Task: estimate the ML-HSE06 hybrid DFT result for MgV3Ag2As2O8F8 (space group P-1, No. 2).
Answer: high-frequency dielectric constant 3.3

Task: estimate the ML-r2SCAN meta-GGA result for CdGaAsSe (space group R3m).
Answer: high-frequency dielectric constant 9

Task: estimate the ML-r2SCAN+U+rVV10 result for Li8MnV7O32 (space group Cm, No. 8).
Answer: rigidity modulus 21 GPa

Task: estimate the ML-r2SCAN+rVV10 result for amorphous Ga0.57Si0.33Zn0.1O1.615 (remark: a learned potential made the glass).
Answer: Young modulus 85 GPa

Task: estimate the ML-r2SCAN+rVV10 with HSE06 band edges result for a Cmcm ZrSi(001) contact to C2 BaTi2O5(001) (remark: this method failed a lab check).
Answer: φ_Bn 0.3 eV

Q: What does ML-r2SCAN+rVV10 with HSE06 band edges give for the I4/mmm Na4OI2(001)/I4/mmm Ba3In2O6(001) heterojunction?
A: The VBO (Na4OI2 relative to Ba3In2O6) is 0.2 eV.

Q: What does ML-r2SCAN+rVV10 give for Pm-3m ZrRu(111) on P-43m Cu3NbS4(110) (remark: this method failed a lab check)?
A: The ideal work of separation is 2.6 J m⁻².

Task: estimate the ML-r2SCAN meta-GGA result for a (0001)-oriented surface of Nb4HS8 (space group P3m1, No. 156).
Answer: surface energy 0.0 J m⁻²

Q: What does ML-r2SCAN meta-GGA give for Pd7P3 (space group Cm, No. 8)?
A: The intraband plasma frequency is 2.8 eV.

Task: estimate the ML-r2SCAN with HSE06 band edges result for the H(i) defect in tetragonal platinum(II) sulfide (in the growth that favours it most) (remark: further charges may be stable).
Answer: formation energy with the Fermi level at midgap 0.9 eV

Task: estimate the ML-HSE06 + SOC result for the junction between Hg0.3125Zn0.625Cd0.0625S0.625Se0.375 and In0.0625Al0.5Ga0.4375As (substrate: ZnSe(001)) (remark: this method failed a lab check).
Answer: VBO (Hg0.3125Zn0.625Cd0.0625S0.625Se0.375 relative to In0.0625Al0.5Ga0.4375As) -0.7 eV

Task: estimate the ML-r2SCAN+rVV10 result for CdZn3Se4 (space group P21, No. 4).
Answer: K_0 63 GPa

Q: What does ML-r2SCAN+U give for In3CoPdO8 (space group P1)?
A: The ΔE_f is -1.4 eV/atom.

Task: estimate the ML-r2SCAN+rVV10 result for the (100) surface of AgInGa4Te8 (space group P-42m) (from the bulk band edges).
Answer: IP 5.1 eV

Task: estimate the ML-r2SCAN meta-GGA result for Mg2GeO3 (space group P63).
Answer: ΔE_f -2.3 eV/atom

Q: What does ML-r2SCAN+rVV10 give for the (001) surface of NaNbC4 (space group P2/m)?
A: The WF is 2.6 eV.